Task: estimate the ML-r2SCAN meta-GGA result for intermetallic LiMg2In3 [P4/mmm].
Answer: plasma frequency 8.06 eV

Q: What does ML-r2SCAN meta-GGA give for NiCd3CaSrGe4 [P-4m2]?
A: The plasma frequency is 4.04 eV.